In<sub>2</sub>Ga<sub>7</sub>Si<sub>2</sub>Sb<sub>9</sub> in P4<sub>1</sub>2<sub>1</sub>2, No. 92, Sb vacancy | ML-DD-RSH-CAM (remark: further charges may be stable) | transition level above valence band (+1/0) 0.25 eV
KInTe<sub>2</sub> in R-3m, No. 166, interstitial In | ML-HSE06 (remark: further charges may be stable) | transition level above valence band (+1/0) 1.11 eV
PrOBr in P4/nmm, S on Br's site | ML-r²SCAN+rVV10 with HSE06 band edges (remark: further charges may be stable; 4f levels left out) | transition level above valence band (+1/0) 1.44 eV
Ra<sub>2</sub>GdAg<sub>5</sub>S<sub>6</sub> in C2/m, No. 12, Br substituting for S | ML-HSE06 (remark: further charges may be stable) | transition level above valence band (+1/0) 2.10 eV
Fe<sub>2</sub>MoO<sub>6</sub> in R3m, No. 160, Fe on the Mo site | ML-r²SCAN with HSE06 band edges (remark: further charges may be stable) | transition level above valence band (+1/0) 1.13 eV
alpha-hafnium tungstate, As substituting for O | ML-HSE06 (remark: further charges may be stable) | transition level above valence band (+1/0) 3.15 eV
SrCaSn in Pnma, No. 62, Sc substituting for Ca | ML-DD-RSH-CAM (remark: further charges may be stable) | transition level above valence band (+1/0) 0.62 eV
Li4In4Se4S3O in P-3m1, Co on Li's site | ML-DD-RSH-CAM (remark: further charges may be stable) | transition level above valence band (+1/0) 2.26 eV
SrMgB<sub>2</sub>O<sub>5</sub> in P2<sub>1</sub>/c, No. 14, F substituting for O | ML-r²SCAN with HSE06 band edges (remark: further charges may be stable) | transition level above valence band (+1/0) 4.73 eV
WO(P<sub>2</sub>O<sub>7</sub>) in C2/m, No. 12, Cl substituting for O | ML-r²SCAN+rVV10 with HSE06 band edges (remark: further charges may be stable) | transition level above valence band (+1/0) 2.54 eV
MgP2 in P43212, Be on P's site | ML-DD-RSH-CAM (remark: further charges may be stable) | transition level above valence band (+1/0) 0.82 eV
MoO3 in P21/m, interstitial H | ML-r²SCAN+rVV10 with HSE06 band edges (remark: further charges may be stable) | transition level above valence band (+1/0) 2.45 eV
InGaAs2 in P-4m2, Sn on In's site | ML-HSE06 (remark: further charges may be stable) | transition level above valence band (+1/0) 0.70 eV
Ca<sub>2</sub>ZrHfO<sub>6</sub> in P2<sub>1</sub>/c, No. 14, Cu substituting for Ca | ML-r²SCAN with HSE06 band edges (remark: further charges may be stable) | transition level above valence band (+1/0) 1.44 eV
K3Rb3Nb2O8 in Imm2, interstitial O | ML-r²SCAN with HSE06 band edges (remark: further charges may be stable) | transition level above valence band (+1/0) 0.52 eV
barium dioxide (BaO<sub>2</sub>) in C2/c, No. 15, S substituting for O | ML-HSE06 (remark: further charges may be stable) | transition level above valence band (+1/0) 1.08 eV
Mg<sub>5</sub>SeS<sub>4</sub> in I4/m, No. 87, Gd substituting for Se | ML-r²SCAN with HSE06 band edges (remark: further charges may be stable; 4f levels left out) | transition level above valence band (+1/0) 2.73 eV
magnesium wolframate (MgWO<sub>4</sub>) in P2/c, No. 13, Au substituting for O | ML-HSE06 (remark: further charges may be stable) | transition level above valence band (+1/0) 3.09 eV
Cs<sub>2</sub>K<sub>2</sub>CdSb<sub>2</sub> in R-3m, No. 166, Cs vacancy | ML-r²SCAN with HSE06 band edges (remark: further charges may be stable) | transition level above valence band (+1/0) 0.16 eV
Ba<sub>2</sub>AgBiS<sub>4</sub> in Fmm2, No. 42, Fe substituting for Ba | ML-r²SCAN with HSE06 band edges (remark: further charges may be stable) | transition level above valence band (+1/0) 0.46 eV
KNaNb<sub>2</sub>O<sub>4</sub>F<sub>4</sub> in Pnma, No. 62, F vacancy | ML-DD-RSH-CAM (remark: further charges may be stable) | transition level above valence band (+1/0) 5.41 eV
HgBeSe<sub>2</sub> in Pna2<sub>1</sub>, No. 33, La substituting for Hg | ML-HSE06 (remark: further charges may be stable) | transition level above valence band (+1/0) 1.90 eV
Cs2Co2O5 in Cmcm, interstitial Co | ML-r²SCAN with HSE06 band edges (remark: further charges may be stable) | transition level above valence band (+1/0) 2.19 eV
ZnBeS2 in P3m1, S on Be's site | ML-DD-RSH-CAM (remark: further charges may be stable) | transition level above valence band (+1/0) 1.07 eV
YWB<sub>4</sub> in Pbam, No. 55, H in an interstitial position | ML-DD-RSH-CAM (remark: further charges may be stable) | transition level above valence band (+1/0) 0.34 eV
CaMgSbF in P4/nmm, No. 129, F vacancy | ML-r²SCAN with HSE06 band edges (remark: further charges may be stable) | transition level above valence band (+1/0) 1.21 eV
Hg3BeSe4 in P-43m, Hg on Se's site | ML-DD-RSH-CAM (remark: further charges may be stable) | transition level above valence band (+1/0) 1.02 eV
zirconium(IV) selenide (ZrSe<sub>2</sub>) in P-3m1, No. 164, N substituting for Se | ML-HSE06 (remark: further charges may be stable) | transition level above valence band (+1/0) 0.01 eV
RhPTe in Pbca, Te vacancy | ML-HSE06 (remark: further charges may be stable) | transition level above valence band (+1/0) 0.61 eV
HgCdTe<sub>2</sub> in P3m1, No. 156, La substituting for Hg | ML-HSE06 (remark: further charges may be stable) | transition level above valence band (+1/0) 0.61 eV
MgSiTeO<sub>5</sub> in Cmcm, No. 63, C substituting for O | ML-HSE06 (remark: further charges may be stable) | transition level above valence band (+1/0) 2.40 eV
calcium metastannate (CaSnO<sub>3</sub>) in C2/c, No. 15, H in an interstitial position | ML-r²SCAN with HSE06 band edges (remark: further charges may be stable) | transition level above valence band (+1/0) 3.85 eV